# Neural-network predictions (not simulated directly)

P42/mnm Ti2N(111) on P63mc InN(11-20) was studied in ML-r2SCAN+rVV10, where its shortest nearest-neighbor distance across the interface equals 1.90 Å.
orthorhombic niobium disilicide (010) with a cubic yttrium antimonide (100) overlayer was studied in ML-r2SCAN+rVV10, where its shortest nearest-neighbor distance across the interface equals 2.72 Å.
Fm-3m LiCl(100) on P42/mnm ZnF2(100), fit 4 was studied in ML-r2SCAN+rVV10, where its shortest nearest-neighbor distance across the interface equals 1.87 Å.
Within ML-r2SCAN+rVV10, tetragonal copper zinc germanium sulfide (001) with a B3 beryllium telluride (110) overlayer is found to have a shortest nearest-neighbor distance across the interface of 2.56 Å.
rhombohedral CaPdF6 (01-12) with an orthorhombic Ag2GeS3 (100) overlayer was studied in ML-r2SCAN+rVV10, where its shortest nearest-neighbor distance across the interface equals 2.40 Å.
Within ML-r2SCAN+rVV10, P2/c ZnWO4(010) on I4/m Ba2CaWO6(001), fit 2 is found to have a shortest nearest-neighbor distance across the interface of 1.95 Å.
Within ML-r2SCAN+rVV10, cubic barium stannate (100) with a tetragonal tantalum tetratelluride (100) overlayer, lattice match 2 is found to have a shortest nearest-neighbor distance across the interface of 2.93 Å.
Within ML-r2SCAN+rVV10, C2/c Pd5B2(100) on I-42d CuGaSe2(101) is found to have a shortest nearest-neighbor distance across the interface of 2.32 Å.
cubic trimolybdenum silicide (110) with a tetragonal RuIn3 (100) overlayer was studied in ML-r2SCAN+rVV10, where its shortest nearest-neighbor distance across the interface equals 2.57 Å.
orthorhombic magnesium dititanate (001) with a cubic magnesium selenide (100) overlayer was studied in ML-r2SCAN+rVV10, where its shortest nearest-neighbor distance across the interface equals 2.02 Å.
Within ML-r2SCAN+rVV10, trigonal palladium thiophosphate (0001) with a cubic potassium bromide (100) overlayer is found to have a shortest nearest-neighbor distance across the interface of 3.39 Å.
Within ML-r2SCAN+rVV10, cubic Laves phase YNi2 (111) with a cubic strontium fluoride (110) overlayer is found to have a shortest nearest-neighbor distance across the interface of 2.14 Å.
Fm-3m Rh(111) on F-43m TbNiSb(100) was studied in ML-r2SCAN+rVV10, where its shortest nearest-neighbor distance across the interface equals 2.42 Å.
Within ML-r2SCAN+rVV10, cubic gallium antimonide (110) with a half-Heusler yttrium platinum antimonide (110) overlayer is found to have a shortest nearest-neighbor distance across the interface of 2.60 Å.
Within ML-r2SCAN+rVV10, cubic antiperovskite potassium auride oxide (110) with an α-Co2Si (001) overlayer is found to have a shortest nearest-neighbor distance across the interface of 2.01 Å.
fcc copper (100) with a tetragonal Bi2OS2 (001) overlayer, lattice match 2 was studied in ML-r2SCAN+rVV10, where its shortest nearest-neighbor distance across the interface equals 2.33 Å.